Surrogate-model predictions for known or invented materials.

NiAl (110)/single-layer PtSe2 by ML-r²SCAN+rVV10 with HSE06 band edges (remark: this method failed a lab check) => Schottky barrier to the conduction band 1.02 eV
Ba4La8Cu5Rh in I4/mmm by ML-r²SCAN => Drude plasma frequency 2.33 eV
amorphous Al0.55Si0.24Y0.21O1.62 by ML-HSE (remark: a learned potential made the glass) => predicted bandgap with tail states 5.50 eV
NdPt2 (110) grown on BaSrTi2O6 (100) [perovskite (110)] by ML-r²SCAN+rVV10 (remark: this method failed a lab check) => interfacial work of separation 1.90 J/m²
Mg2InPN4 in I-4, interstitial N by ML-HSE (remark: further charges may be stable) => trap level E_t − E_v (-/0) 2.70 eV
Sr3Fe2O6 in I4/mmm, (001) facet by ML-r²SCAN+rVV10 => ionisation energy 3.87 eV
KZn2GdO4 in R-3m, temperature: 300 by ML-r²SCAN => lattice contribution to the thermal conductivity at 300 K (directional average, single isotope per element, r2SCAN + BTE) 9.2 W/mK
ZrH/6H-SiC (000-1) stack by ML-r²SCAN with HSE06 band edges (remark: this method failed a lab check) => Schottky barrier to the conduction band 1.26 eV
MgO (100)/SrHfO3 (001) heterointerface by ML-r²SCAN+rVV10 with HSE06 band edges => valence-band edge of the film above that of the substrate 0.49 eV
SrZr(PO4)2 in P-3m1 by ML-r²SCANh => enthalpy of formation -3.06 eV per atom
Ca2GaSnN3 in Cm by ML-r²SCAN+rVV10 => enthalpy of formation -0.76 eV per atom
Rh2Al9 in P2_1/c by ML-r²SCAN => ρ(300 K) 31.4 μΩ·cm